Values estimated by a neural network for materials that may not exist (not first-principles results)

| Compound | Space group | Functional | Remark | Predicted bandgap energy [eV] |
|---|---|---|---|---|
| Hg2CaZnS4 | Pmn21 | ML-DFT-HSE06 | - | 2.06 |
| cubic DyZr4Al3O14 | Fd-3m, cubic | ML-DFT-HSE06 | 4f levels left out | 4.87 |
| orthorhombic Be2GeGa2O7 | Imm2, orthorhombic | ML-DFT-HSE06 | - | 4.72 |
| triclinic Li3As4O12 | P-1, triclinic | ML-DFT-HSE06 | - | 2.41 |
| triclinic C22H24Hf6O12Zn2 | P-1, triclinic | ML-DFT-HSE06 | - | 4.68 |
| monoclinic Ag2VS3 | P2_1/m, monoclinic | ML-DFT-HSE06 | - | 0.60 |
| KNa2VO4 | I-42m | ML-DFT-HSE06 | - | 5.50 |
| monoclinic Cs2KScSb2 | Cm, monoclinic | ML-DFT-HSE06 | - | 1.70 |
| hexagonal CdSc2O4 | P-62m, hexagonal | ML-QSGW | - | 5.40 |
| monoclinic Ti3MnFeSbS6O24 | Cm, monoclinic | ML-DFT-HSE06 | - | 1.59 |
| monoclinic ordered Sn3Sb1.5As0.5 | Pm, monoclinic | ML-HSE06+D3 | - | 0.00 |
| trigonal ZrMn3Ge4Cl16 | P3m1, trigonal | ML-DFT-HSE06 | - | 3.04 |
| Cs2KHg2Br8 | C2/m | ML-DFT-HSE06 | - | 0.65 |
| Cs2Li3AlO4 | Ibam | ML-DFT-HSE06 | - | 5.59 |
| Li2K2GeTe4 | I4/m | ML-DFT-HSE06 | - | 1.28 |
| monoclinic Ag2BaP2O7 | C2/c, monoclinic | ML-DFT-HSE06 | - | 4.01 |
| triclinic YMnFe3PIrO12 | P-1, triclinic | ML-DFT-HSE06 | - | 1.26 |
| LiCuBeSiO4 | I-4 | ML-DFT-HSE06 | - | 3.38 |
| monoclinic LiScGe2O6 | P2_1/c, monoclinic | ML-DFT-HSE06 | - | 5.72 |
| rhombohedral La2Ho6Pd3Pb3S18 | R-3m, rhombohedral | ML-DFT-HSE06 | 4f levels left out | 1.79 |
| monoclinic Mg3MnFe2Bi2O12 | P2_1/m, monoclinic | ML-DFT-HSE06 | - | 1.55 |
| rhombohedral TlCaCl3 | R-3, rhombohedral | ML-DFT-HSE06 | - | 5.19 |
| orthorhombic SbInTe3 | Pnma, orthorhombic | ML-DFT-HSE06 | - | 0.90 |
| monoclinic InGa31Sb16P16 | C2, monoclinic | ML-HSEsol | - | 1.32 |